A fitted model's guesses for possibly hypothetical materials (not calculations):

## melt-quenched amorphous Nb₂O₅-GeO₂ (41.3 mol% GeO₂, balance Nb₂O₅)
ML-r2SCAN+rVV10 results
remark: a learned potential made the glass
material density: 4.0 g/cm³

## melt-quenched amorphous Si₀.₈₂La₀.₁₂Al₀.₀₆O₀.₄₉N₀.₉₅
ML-r2SCAN+rVV10 results
remark: a learned potential made the glass
material density: 3.5 g/cm³

## amorphous Si60B21Al19 oxynitride with 46% N
ML-r2SCAN+rVV10 results
remark: a learned potential made the glass
material density: 2.6 g/cm³

## amorphous Te60Ba37Ga3 oxide
ML-r2SCAN+rVV10 results
remark: a learned potential made the glass
material density: 5.3 g/cm³

## melt-quenched amorphous SiO₂-HfO₂-Al₂O₃ (25.7 mol% HfO₂ and 11.7 mol% Al₂O₃, balance SiO₂)
ML-r2SCAN+rVV10 results
remark: a learned potential made the glass
material density: 3.9 g/cm³

## melt-quenched amorphous SnO₂-In₂O₃-HfO₂ (28.1 mol% HfO₂ and 17 mol% In₂O₃, balance SnO₂)
ML-r2SCAN+rVV10 results
remark: a learned potential made the glass
material density: 7.4 g/cm³

## melt-quenched amorphous Si₄₃Ge₃₇Se₂₀
ML-r2SCAN+rVV10 results
remark: a learned potential made the glass
material density: 4.1 g/cm³

## amorphous P48Sb11Ge9Se32
ML-r2SCAN+rVV10 results
remark: a learned potential made the glass
material density: 3.9 g/cm³

## melt-quenched amorphous B₂O₃/Al₂O₃-doped SiO₂ (16.1 mol% B₂O₃ and 8.1 mol% Al₂O₃)
ML-r2SCAN+rVV10 results
remark: a learned potential made the glass
material density: 2.2 g/cm³

## amorphous In39Si30Ga19Al12 oxide
ML-r2SCAN+rVV10 results
remark: a learned potential made the glass
material density: 4.7 g/cm³

## amorphous Al78Si13Ta9 oxide
ML-r2SCAN+rVV10 results
remark: a learned potential made the glass
material density: 3.7 g/cm³

## melt-quenched amorphous Sc₂O₃-doped TeO₂ (5.8 mol% Sc₂O₃)
ML-r2SCAN+rVV10 results
remark: a learned potential made the glass
material density: 5.4 g/cm³

## amorphous Hf66Fe20Al14 oxide
ML-r2SCAN+rVV10 results
remark: a learned potential made the glass
material density: 8.1 g/cm³

## melt-quenched amorphous Ge₄₆Te₃₈Se₁₆
ML-r2SCAN+rVV10 results
remark: a learned potential made the glass
material density: 5.3 g/cm³

## amorphous Zr53W26Bi21 oxide
ML-r2SCAN+rVV10 results
remark: a learned potential made the glass
material density: 6.4 g/cm³

## amorphous Ti92Al8 oxide
ML-r2SCAN+rVV10 results
remark: a learned potential made the glass
material density: 3.9 g/cm³